Predictions of a model fitted to DFT for possibly hypothetical materials (not calculations):

| Formula | Space group | Method | Remark | Theoretical minimum κ_L [W m⁻¹ K⁻¹] |
|---|---|---|---|---|
| Ca3Mn4Si4 | I-43m | ML-DFT (r2SCAN) | probably metallic, and in good metals electrons carry most of the heat | 1.02 |
| tetragonal Zr-Fe-Pt compound Zr5Fe4Pt | P4/mmm | ML-DFT (r2SCAN) | probably metallic, and in good metals electrons carry most of the heat | 0.707 |
| Sb2Se2Te | R3m | ML-r2SCAN+rVV10 | - | 0.401 |
| FePdZn | Cmcm | ML-DFT (r2SCAN) | probably metallic, and in good metals electrons carry most of the heat | 0.90 |